TiFe3Ge4 (P4/mmm) | ML-r2SCAN | resistivity times mean free path along best axis: 24 ×10⁻¹⁶ Ω m²
rhombohedral RbCu₄P₂ (R3̄m, no. 166) | ML-r2SCAN | net magnetic moment: 0.00 μB/atom
tetragonal Cs₂AgRuO₄ (I4̄, no. 82) | ML-r²SCAN shifted to the HSE06 gap | refractive index at 589 nm (across c): 2.5
hexagonal Gd₃ZnAlO₇ (P6₃, no. 173), at 300 K | ML-r2SCAN | frequency below which heat is carried (90%): 140 cm-1